Estimates for ideal, clean interfaces

Q: What does ML-estimated r²SCAN+rVV10 give for cubic Cu₃NbS₄(110)/skutterudite IrSb₃(110)?
A: The work of separation is 1.15 J m⁻².

Q: What does ML-estimated r²SCAN+rVV10 give for Pm-3m YPt3(110) on Pm-3m NiAl(110)?
A: The work of separation is 4.39 J m⁻².

Task: estimate the ML-estimated r²SCAN+rVV10 result for tetragonal Ti₃Ge(110)/tetragonal HfSiS(001).
Answer: work of separation 1.81 J m⁻²

Q: What does ML-estimated r²SCAN+rVV10 give for orthorhombic Co₂Si(100)/cubic AuZn(100)?
A: The work of separation is 3.7 J m⁻².

Task: estimate the ML-estimated r²SCAN+rVV10 result for cubic TaC(100)/monoclinic BiO₂(111) (remark: this method failed a lab check: work of separation).
Answer: work of separation 3.6 J m⁻²

Task: estimate the ML-estimated r²SCAN+rVV10 result for zinc-blende AlSb(100)/tetragonal Sr₂TiO₄(001).
Answer: work of separation 1.1 J m⁻²

Task: estimate the ML-estimated r²SCAN+rVV10 result for tetragonal Zr₃Te(100)/orthorhombic ScGe₂(010).
Answer: work of separation 2.86 J m⁻²

Q: What does ML-estimated r²SCAN+rVV10 give for hexagonal Ru(0001)/scheelite-type HfGeO₄(001) (remark: this method failed a lab check: work of separation)?
A: The work of separation is 1.38 J m⁻².

Task: estimate the ML-estimated r²SCAN+rVV10 result for hexagonal Cr₂AlC(0001)/orthorhombic AlO₂H(100) (remark: this method failed a lab check: work of separation).
Answer: work of separation 0.78 J m⁻²

Task: estimate the ML-estimated r²SCAN+rVV10 result for the Ir(111)/Co-ended CoSi(111) interface (remark: this method has passed no lab check, and failed one on pairs that react).
Answer: work of separation 4.02 J m⁻²

Task: estimate the ML-estimated r²SCAN+rVV10 result for trigonal La₂O₂Se(0001)/α-Mg₃Sb₂(101̄1).
Answer: work of separation 0.71 J m⁻²

Task: estimate the ML-estimated r²SCAN+rVV10 result for hexagonal NiSb(101̄1)/cubic NaBr(100) (remark: this method failed a lab check: work of separation).
Answer: work of separation 0.57 J m⁻²

Q: What does ML-estimated r²SCAN+rVV10 give for C2/m TiO(20-1) on F-43m ZnSe(100) (remark: this method failed a lab check: work of separation)?
A: The work of separation is 1.16 J m⁻².

Q: What does ML-estimated r²SCAN+rVV10 give for the Zn(0001)/B-ended YB₂(0001) interface (remark: this method has passed no lab check, and failed one on pairs that react)?
A: The work of separation is 2.75 J m⁻².

Task: estimate the ML-estimated r²SCAN+rVV10 result for tetragonal MgF₂(100)/orthorhombic KAuO₂(011).
Answer: work of separation 0.7 J m⁻²

Task: estimate the ML-estimated r²SCAN+rVV10 result for fcc Ag(111)/tetragonal BaAu₂O₄(110) (remark: this method failed a lab check: work of separation).
Answer: work of separation 1.47 J m⁻²